Machine-learning estimates, not calculations

Calculations on NbTe2(20-1) [C2/m] with a PtSe2(0001) [P-3m1] overlayer with ML-predicted r2SCAN+rVV10 yield an interfacial work of separation of 0.4 J/m².
With ML-predicted r2SCAN+rVV10, we obtain for NiSi(011) [Pnma] with an Ag(111) [Fm-3m] overlayer an interfacial work of separation of 2.2 J/m².
With ML-predicted r2SCAN+rVV10, we obtain for TiAl-terminated Ti3AlC(001) with a TiN(001) overlayer (remark: this method has passed no lab check, and failed one on pairs that react) an interfacial work of separation of 1.7 J/m².
With ML-predicted r2SCAN+rVV10, we obtain for Y3TaO7(100) [C2221] with an InGaAs2(100) [P-4m2] [zincblende (110)] overlayer an interfacial work of separation of 0.9 J/m².